Estimated by a model fitted to DFT

surrogate r²SCAN+rVV10 predicts that the nickel arsenide (10-11)/AgScO2(11-20) interface (remark: this method failed a lab check: work of separation) has a work of interfacial separation of 0.94 J/m^2.

surrogate r²SCAN+rVV10 predicts that the hafnium carbide (100)/tin diselenide (0001) interface (remark: this method failed a lab check: work of separation) has a work of interfacial separation of 0.87 J/m^2.

surrogate r²SCAN+rVV10 predicts that the Ru2B3(10-12)/Ba2ZrO4(110) interface (remark: this method failed a lab check: work of separation) has a work of interfacial separation of 1.81 J/m^2.

surrogate r²SCAN+rVV10 gives the PdCoO2(0001)/magnesium niobate (010) interface (remark: this method failed a lab check: work of separation) a work of interfacial separation of 2.08 J/m^2.

surrogate r²SCAN+rVV10 predicts that the TiGa3(112)/diplatinum silicide (112) interface has a work of interfacial separation of 2.86 J/m^2.

surrogate r²SCAN+rVV10 gives the rubidium oxide (111)/tantalum pentoxide (100) interface a work of interfacial separation of 0.55 J/m^2.

surrogate r²SCAN+rVV10 predicts that the PtSb(10-10)/SrPd5(10-10) interface has a work of interfacial separation of 2.53 J/m^2.

surrogate r²SCAN+rVV10 predicts that the platinum silicide (100)/triiron aluminide (111) interface has a work of interfacial separation of 4.36 J/m^2.